Machine-learning estimates, not calculations

LaH₂(111) [Fm3̄m] on top of Pt₂Ge₃(001) [Pnma] was studied in ML-predicted r2SCAN+rVV10, where its W_sep equals 2 J/m2.

Mo₂GaC(0001) [P6₃/mmc] on top of LaZn₅(101̄0) [P6/mmm] was studied in ML-predicted r2SCAN+rVV10, where its W_sep equals 3.69 J/m2.

Within ML-predicted r2SCAN+rVV10, SmRh(111) [Pm3̄m] on top of TaGe₂(0001) [P6₂22] is found to have a W_sep of 3.39 J/m2.

Pm-3n V3Ge(110) on Im-3 IrSb3(110) was studied in ML-predicted r2SCAN+rVV10 (remark: this method failed a lab check: work of separation), where its W_sep equals 4.14 J/m2.

the AgMg(110)/Al-terminated Ta₂AlC(0001) (211 MAX type) interface was studied in ML-predicted r2SCAN+rVV10 (remark: this method has passed no lab check, and failed one on pairs that react), where its W_sep equals 2.4 J/m2.

Within ML-predicted r2SCAN+rVV10, P-62m Pt2Ge(10-11) on Pm-3m LaPb3(110) is found to have a W_sep of 2.54 J/m2.

I4/mmm Ba3In2O6(001) on F-43m AlSb(110) was studied in ML-predicted r2SCAN+rVV10, where its W_sep equals 1.01 J/m2.

P63/mcm Zr5Si3(10-10) on P4132 Ta3Al2C(110) was studied in ML-predicted r2SCAN+rVV10, where its W_sep equals 3.7 J/m2.